Estimates, from a fitted model

# ML-estimated atomic volume Ω [Å³]; ML-estimated formation enthalpy [eV atom⁻¹]; ML-estimated polycrystalline bulk modulus [GPa]; ML-estimated melting point [K]; ML-estimated θ_D [K]
Ge2PSe8 = 28 -0.22 17.1 700 170
Ge5Ag2SNI2F5 = 21 -1.07 23.8 670 173
Sc2NiH4C4S2O6 = 13.4 -1.30 41.7 920 364
Na2Ag (I4/mcm) = 28 0.01 17.2 520 175
TbZn2Hg2O2F7 = 13.2 -2.42 94 1100 249
EuGaSiO5 = 11.8 -3.05 143 1800 469
LiLa5Ti2S5O7 = 17.4 -3.08 89 1800 358
KRbS = 34 -1.30 20.4 1000 201
MgSc3Te = 24 -0.68 63 1700 333
BrS3Ti3 = 18.5 -1.56 66 1700 364
V7H5KO5S = 10.2 -1.45 97 1500 509
Sr3H6Au2SO8F8 = 12.3 -1.98 36.1 710 254
Ti3.9Mn0.1O7 (P-1) = 10.6 -3.23 197 1900 648
Cs4Tm2Ag2PtF16 = 17.7 -2.92 43.4 1000 213
BiAuO3 (Pbcm) = 14.5 -0.71 89 1200 245
Cr3SnCuS7 (P63) = 18.2 -0.76 82 1400 329